Predictions of a model fitted to DFT for known or invented materials (not simulated directly).

ML-DD-RSH-CAM predicts that N replacing Ge in Ca3Ge4 [P63/m, no. 176] (remark: further charges may be stable) has a donor level (+/0) above Ev of 0.54 eV.
ML-r2SCAN with HSE06 band edges predicts that N replacing O in Zn2TiO4 [P4122, no. 91] (remark: further charges may be stable) has a donor level (+/0) above Ev of 1.18 eV.
ML-r2SCAN+rVV10 with HSE06 band edges gives Te replacing Sb in SbAsO3 [P21/c, no. 14] (remark: further charges may be stable) a donor level (+/0) above Ev of 2.85 eV.
ML-HSE06 predicts that an O interstitial in C14H21NO [P21, no. 4] (remark: further charges may be stable) has a donor level (+/0) above Ev of 0.42 eV.
ML-r2SCAN with HSE06 band edges predicts that Fe on Zn's site in MgZnSe2 [P-4m2] (remark: further charges may be stable) has a donor level (+/0) above Ev of 0.90 eV.
ML-r2SCAN with HSE06 band edges gives a H interstitial defect in Mg3V2O8 [R-3m, no. 166] (remark: further charges may be stable) a donor level (+/0) above Ev of 3.11 eV.
ML-HSE06 gives an O interstitial in MgGeO3 [R-3, no. 148] (remark: further charges may be stable) a donor level (+/0) above Ev of 1.43 eV.
ML-r2SCAN+rVV10 with HSE06 band edges predicts that Se replacing As in Sr3Si2As4 [C2/c, no. 15] (remark: further charges may be stable) has a donor level (+/0) above Ev of 1.47 eV.